Approximate values from a learned model for real and hypothetical materials (not simulated directly).

a-La23.1Zr18.9O29N29 | ML-r2SCAN with HSE06's shift (remark: a learned potential made the glass; this method failed a lab check) | predicted Tauc gap: 2.92 eV